# Properties predicted by machine learning for known or invented materials

ML-DFT-r2SCAN gives the Nb-Pd-Ag compound NbPd2Ag (I-4m2) a predicted band gap of 0.00 eV.